Machine-learned estimates follow: all values approximate what the named method would give, and none is a calculation or measurement. Some random noise has been added.

Estimated HSE06 puts the defect binding energy (pair and separate parts all uncharged, positive means bound) for Ga at a site normally held by Si directly beside substitutional In on the Ge site in SiGe (F-43m) at 0.8 eV.
The estimated HSE06 result for the neutral complex binding energy of Ru on a host lattice site adjacent to Be at a site normally held by Si in Si is 1.09 eV.
Q: What is the estimated HSE06 binding energy for Ba at a site normally held by Si and Hf at a site normally held by Ge in adjacent positions in the SiGe, ordered as zinc blende (the real alloy is random) lattice (remark: all defects neutral)? A: about 2.6 eV.
The estimated HSE06 data give the trapping energy (energy released when the neutral cluster binds one more neutral interstitial) for a vacancy whose nearest neighbours include three C in Ge (Fd-3m) after capturing a single vanadium interstitial as about 4.98 eV.
